Machine-learning estimates, not calculations

{"formula": "P-3m1 SrMg2N2(10-11) on Fm-3m MnS(100)", "xc": "ML-predicted r2SCAN+rVV10", "work of separation (WoS) [J m-2]": 1.07}
{"formula": "ScB2(0001) [P6/mmm] on Sc5Ge3(0001) [P63/mcm]", "xc": "ML-predicted r2SCAN+rVV10", "work of separation (WoS) [J m-2]": 4.52}
{"formula": "HfSiS(001) [P4/nmm] on TiN(100) [Fm-3m]", "xc": "ML-predicted r2SCAN+rVV10", "work of separation (WoS) [J m-2]": 0.82}
{"formula": "Be(0001) in contact with γ-LiAlO2-type LiAlO2(100)", "xc": "ML-predicted r2SCAN+rVV10", "remark": "this method failed a lab check: a work of adhesion's change between two substrates", "interfacial cleavage energy [J m-2]": 0.45}
{"formula": "NbN(100) [Fm-3m] on SrPd5(10-10) [P6/mmm]", "xc": "ML-predicted r2SCAN+rVV10", "work of separation (WoS) [J m-2]": 2.79}
{"formula": "Nb21S8(100) [I4/m] on Zr(0001) [P63/mmc]", "xc": "ML-predicted r2SCAN+rVV10", "work of separation (WoS) [J m-2]": 3.6}
{"formula": "TbAs(100) [Fm-3m] on ZnIn2Te4(001) [I-4]", "xc": "ML-predicted r2SCAN+rVV10", "remark": "this method failed a lab check: work of separation", "work of separation (WoS) [J m-2]": 0.61}
{"formula": "Cr5B3(112) [I4/mcm] on AgCu2PS4(010) [Pmn21]", "xc": "ML-predicted r2SCAN+rVV10", "remark": "this method failed a lab check: work of separation", "work of separation (WoS) [J m-2]": 2.98}
{"formula": "Ti2GaN(0001) [P63/mmc] on ZnTiO3(0001) [R-3]", "xc": "ML-predicted r2SCAN+rVV10", "remark": "this method failed a lab check: work of separation", "work of separation (WoS) [J m-2]": 3.02}
{"formula": "ZrO2(110) [Pca21] on AlInP2(100) [P-4m2] [zincblende (110)]", "xc": "ML-predicted r2SCAN+rVV10", "work of separation (WoS) [J m-2]": 1.74}
{"formula": "NiSb(10-10) [P63/mmc] on LaPd3(100) [Pm-3m]", "xc": "ML-predicted r2SCAN+rVV10", "work of separation (WoS) [J m-2]": 2.62}
{"formula": "ZnAl2O4(110) [Fd-3m] on BaB2Se6(001) [Cmce]", "xc": "ML-predicted r2SCAN+rVV10", "work of separation (WoS) [J m-2]": 0.67}
{"formula": "CoAl(110) [Pm-3m] on WC(11-20) [P-6m2]", "xc": "ML-predicted r2SCAN+rVV10", "work of separation (WoS) [J m-2]": 4.15}
{"formula": "CuMnAs(100) [P4/nmm] on ScNiBi(100) [F-43m]", "xc": "ML-predicted r2SCAN+rVV10", "remark": "this method failed a lab check: work of separation", "work of separation (WoS) [J m-2]": 1.93}
{"formula": "PdCoO2(0001) [R-3m] on ScAlN2(100) [Pmc21] [wurtzite (11-20)]", "xc": "ML-predicted r2SCAN+rVV10", "remark": "this method failed a lab check: work of separation", "work of separation (WoS) [J m-2]": 3.35}
{"formula": "Pnnm PtGe2(110) on Pnma BaH2(100)", "xc": "ML-predicted r2SCAN+rVV10", "remark": "this method failed a lab check: work of separation", "work of separation (WoS) [J m-2]": 1.02}